Within an ML model of a learned potential, amorphous Al69Mg31 oxide is found to have a density of 2.9 g/cm³.
non-crystalline strontium silicon magnesium oxide (Si/(Sr+Si+Mg) = 0.35, Mg/(Sr+Si+Mg) = 0.18) was studied in an ML model of a learned potential, where its density equals 3.7 g/cm³.
non-crystalline SiTaON (27.8 at.% Si, 8.3 at.% Ta, 39 at.% O and 24.9 at.% N) was studied in an ML model of a learned potential, where its density equals 4.0 g/cm³.
Within an ML model of a learned potential, non-crystalline Ge-Te-As-Se (21 at.% Te, 15 at.% As and 13 at.% Se, balance Ge) is found to have a density of 5.0 g/cm³.